# Surrogate-model predictions for known or invented materials (not calculations)

Crystal  Symmetry  Case  Theory  Remark  Result
monoclinic SCd<sub>2</sub>I<sub>6</sub>  No. 12  -  ML-r2SCAN+U+rVV10  -  conduction-band effective mass 0.92 mₑ
rhombohedral Sr<sub>3</sub>Bi<sub>2</sub>Te<sub>6</sub>  No. 166  neutral Te-site vacancy, Te-rich limit  ML-r2SCAN+rVV10  -  defect formation energy 2.24 eV
GeS2  P42/nmc  Br on S's site  ML-r2SCAN+rVV10 with HSE06 band edges  further charges may be stable  transition level ε(-1/0) measured from the VBM 1.56 eV
a-HfO<sub>2</sub> with a crystalline Nb<sub>3</sub>Cu metal gate, interfacial oxygen 4.5 nm⁻²  -  -  ML-r2SCAN  a learned potential made the glass; this method failed a lab check  EWF 4.01 eV
amorphous Hf–Mg–O (26.7 at.% Hf, 9.9 at.% Mg and 63.4 at.% O)  -  -  ML-r2SCAN+rVV10  a learned potential made the glass  mass density ρ<sub>m</sub> 8.32 g cm⁻³
tetragonal Y<sub>4</sub>InAlSi<sub>4</sub>(120) slab  No. 83  -  ML-r2SCAN  -  work function Φ 3.73 eV
amorphous Ta57Si28Pd15 oxide  -  -  ML-r2SCAN  a learned potential made the glass  low-frequency dielectric constant 12.4
triclinic Bi<sub>3</sub>Te<sub>2</sub>Cl<sub>10</sub>  No. 2  -  ML-r2SCAN and r2SCAN+rVV10  -  high-frequency dielectric constant 4.98
orthorhombic NaAgSrBr<sub>4</sub>  No. 74  -  ML-r2SCAN+rVV10  -  ΔH<sub>f</sub> -1.63 eV/atom
tetragonal Li<sub>4</sub>ZrCu<sub>5</sub>  No. 123  -  ML-r2SCAN  -  ΔH<sub>f</sub> 0.00 eV/atom
Pb2Sc2Te2Se2S  P-3m1  -  ML-HSE06+D3  -  predicted bandgap 1.09 eV
Hf2Cu  I4/mmm  -  ML-PBEsol + SOC  -  resistivity ρ at 300 K 30.4 uOhm cm